{"formula": "Lu2PbSe4", "sg": "Pnma", "case": "(100) face", "xc": "ML-r2SCAN+rVV10", "E_vac − E_VBM [eV]": 5.16}
{"formula": "O6S9Sb10", "sg": "P-3m1", "case": "(01-11) face", "xc": "ML-r2SCAN meta-GGA", "E_vac − E_VBM [eV]": 5.30}
{"formula": "AlN3Y2", "sg": "Imm2", "case": "(100) face", "xc": "ML-r2SCAN+rVV10", "E_vac − E_VBM [eV]": 3.74}
{"formula": "Ca4CdTe5", "sg": "I-4", "case": "(210) face", "xc": "ML-r2SCAN+rVV10", "E_vac − E_VBM [eV]": 5.49}